β-Al0.25In0.25Ga1.5O3/β-Al1.25Ga0.75O3 on β-AlGaO3(−201) / an ML model of a dielectric-dependent hybrid with spin–orbit coupling (remark: this method failed a lab check) / valence band offset ΔEv (positive if lower in β-Al1.25Ga0.75O3): 0.50 eV
MgW2C3 (10-12) (P63/mmc, hexagonal) / ML-DFT-r2SCAN / E_surf: 2.25 J/m^2
nickel(II) pyrovanadate (P21/c, monoclinic) / ML-r²SCAN+U and HSE06 / low-frequency dielectric constant: 8.7
BaZr/alumina stack / ML-DFT-r2SCAN (remark: a learned potential made the glass; this method failed a lab check) / effective work function (EWF): 3.26 eV
MgGe4Te5 (R-3m, rhombohedral) / ML-DFT-r2SCAN / high-frequency dielectric constant: 30.1
amorphous As28Sb23Se49 / ML-r²SCAN+rVV10 (remark: a learned potential made the glass) / ρ: 4.94 g/cm^3
iridium (Fm-3m, cubic), dilute Cr impurity / ML-DFT-r2SCAN / dissolution energy from the elemental solute: -0.88 eV
Ir in the Al matrix (T = 850 K) / ML-DFT-r2SCAN / free energy of solute segregation to grain boundaries: -0.62 eV